Answer: the room-temperature ML-estimated linear expansion coefficient of CsAlGeO4 is 13.4 10⁻⁶/K. Answer: the room-temperature ML-estimated linear expansion coefficient of Mn3SbNi0.1365N0.7735 (P4/mmm) is 18.2 10⁻⁶/K. Answer: the room-temperature ML-estimated linear expansion coefficient of C12Br10S is 35.6 10⁻⁶/K. Answer: the room-temperature ML-estimated linear expansion coefficient of CuFeRhS4 is 10.7 10⁻⁶/K.